Rough figures, taken from calculations and perturbed at random.

Applied to Rh in Co at 700 K, approximate DFT (r2SCAN) gives the segregation energy at the deepest site as about -0.72 eV.
Turning to Al in hcp Co at 800 K, the approximate DFT (r2SCAN) segregation energy at the deepest site amounts to -0.15 eV.
With the approximate DFT (r2SCAN) functional, the segregation energy at the deepest site for Sc dissolved in Ru at 600 K works out to about -0.93 eV.
Here the segregation energy at the deepest site for Ni in Mo at 550 K is given by approximate DFT (r2SCAN) as about -1.80 eV.
What does approximate DFT (r2SCAN) give for the segregation energy at the deepest site of Au dissolved in Ta at 650 K? about -0.68 eV.
For Li dissolved in Co (hcp) at 550 K, we find the approximate DFT (r2SCAN) segregation energy at the deepest site to be about -0.4 eV.
The approximate DFT (r2SCAN) value of the segregation energy at the deepest site for Ba dissolved in Au at 550 K is about -1.98 eV.
Going by approximate DFT (r2SCAN), the segregation energy at the deepest site for Pt dissolved in Au at 850 K should be about -0.10 eV.
The approximate DFT (r2SCAN) prediction for the segregation energy at the deepest site of Ta dissolved in Ir at 650 K is about -0.4 eV.
For Mn dissolved in W at 400 K, the approximate DFT (r2SCAN) segregation energy at the deepest site is -1.09 eV.
For Cd dissolved in Ti at 900 K, the segregation energy at the deepest site expected from approximate DFT (r2SCAN) is about -0.28 eV.
The approximate DFT (r2SCAN) number for the segregation energy at the deepest site of Ir dissolved in Al at 850 K is about -0.9 eV.
